# Approximate values from a learned model for possibly hypothetical materials (not simulated directly)

Task: estimate the ML-r2SCAN+rVV10 result for MoCu3O5 in P21/c, no. 14.
Answer: crystal binding energy relative to isolated atoms 4.87 eV per atom

Task: estimate the ML-r2SCAN result for Ga7Ta3Zr2Si3 in R-3m, no. 166.
Answer: crystal binding energy relative to isolated atoms 5.01 eV per atom

Task: estimate the ML-r2SCAN result for Au4Ag2MgLa in R-3m, no. 166.
Answer: crystal binding energy relative to isolated atoms 3.63 eV per atom

Q: What does ML-r2SCAN give for Rb3NaO2 in P42/mnm, no. 136?
A: The crystal binding energy relative to isolated atoms is 2.61 eV per atom.

Task: estimate the ML-r2SCAN result for Ir3Zn in Imm2.
Answer: crystal binding energy relative to isolated atoms 5.83 eV per atom

Task: estimate the ML-r2SCAN+rVV10 result for SnRbSb in R3m, no. 160.
Answer: crystal binding energy relative to isolated atoms 2.74 eV per atom

Q: What does ML-r2SCAN give for RbRhSe2O8 in R-3, no. 148?
A: The crystal binding energy relative to isolated atoms is 3.80 eV per atom.

Q: What does ML-r2SCAN give for Ta2RhB2 in C2/m?
A: The crystal binding energy relative to isolated atoms is 7.48 eV per atom.

Task: estimate the ML-r2SCAN result for PdIrHfMg in F-43m, no. 216.
Answer: crystal binding energy relative to isolated atoms 5.68 eV per atom

Task: estimate the ML-r2SCAN result for Mg3Sr9Si8N8 in P21/m, no. 11.
Answer: crystal binding energy relative to isolated atoms 4.40 eV per atom

Q: What does ML-r2SCAN give for NRuPb2 in P2/c?
A: The crystal binding energy relative to isolated atoms is 4.01 eV per atom.

Task: estimate the ML-r2SCAN result for Pb3Mg2Sr3 in P63/mcm, no. 193.
Answer: crystal binding energy relative to isolated atoms 2.66 eV per atom

Q: What does ML-r2SCAN give for Ru2ZnLa2Sr2O14 in P-4m2, no. 115?
A: The crystal binding energy relative to isolated atoms is 5.15 eV per atom.

Task: estimate the ML-r2SCAN result for Cu3Fe6Tl2O21 in Cmme, no. 67.
Answer: crystal binding energy relative to isolated atoms 4.25 eV per atom

Q: What does ML-r2SCAN give for Ag3Ni2Y2 in Cmmm, no. 65?
A: The crystal binding energy relative to isolated atoms is 3.99 eV per atom.

Q: What does ML-r2SCAN give for CsNaWOF6 in Cmc21?
A: The crystal binding energy relative to isolated atoms is 4.79 eV per atom.

Q: What does ML-r2SCAN give for Y2SbMo2RhO12 in R-3?
A: The crystal binding energy relative to isolated atoms is 5.78 eV per atom.

Task: estimate the ML-r2SCAN result for Ti2CoTe4 in C2/m, no. 12.
Answer: crystal binding energy relative to isolated atoms 3.92 eV per atom

Task: estimate the ML-r2SCAN result for W2RhS4 in C2/c, no. 15.
Answer: crystal binding energy relative to isolated atoms 5.44 eV per atom

Task: estimate the ML-r2SCAN+rVV10 result for ZrCrN4H2 in Pm.
Answer: crystal binding energy relative to isolated atoms 4.93 eV per atom

Q: What does ML-r2SCAN give for VTiN in P21/c, no. 14?
A: The crystal binding energy relative to isolated atoms is 6.01 eV per atom.

Q: What does ML-r2SCAN give for Co3La2Na in Cmcm, no. 63?
A: The crystal binding energy relative to isolated atoms is 3.74 eV per atom.

Task: estimate the ML-r2SCAN result for Sn3Nb5 in P63/mcm, no. 193.
Answer: crystal binding energy relative to isolated atoms 5.37 eV per atom

Q: What does ML-r2SCAN give for Sn2AlBa2F11 in P32, no. 145?
A: The crystal binding energy relative to isolated atoms is 4.95 eV per atom.

Task: estimate the ML-r2SCAN result for FeLiNa2H6 in P2/m, no. 10.
Answer: crystal binding energy relative to isolated atoms 2.48 eV per atom

Q: What does ML-r2SCAN give for Cr3PdP4 in Pm?
A: The crystal binding energy relative to isolated atoms is 3.99 eV per atom.

Q: What does ML-r2SCAN give for Ti2Ce4N5F2 in Cmmm, no. 65?
A: The crystal binding energy relative to isolated atoms is 6.19 eV per atom.

Q: What does ML-r2SCAN give for La4NiOs in Cmc21, no. 36?
A: The crystal binding energy relative to isolated atoms is 4.93 eV per atom.

Task: estimate the ML-r2SCAN result for MnTiCo2 in Imm2.
Answer: crystal binding energy relative to isolated atoms 4.61 eV per atom

Q: What does ML-r2SCAN+rVV10 give for Cu2HgRaSe4 in I-4?
A: The crystal binding energy relative to isolated atoms is 3.32 eV per atom.

Q: What does ML-r2SCAN give for AuSi in Cmcm?
A: The crystal binding energy relative to isolated atoms is 3.98 eV per atom.

Task: estimate the ML-r2SCAN+rVV10 result for Cr4Zn2Se7S in C222, no. 21.
Answer: crystal binding energy relative to isolated atoms 3.70 eV per atom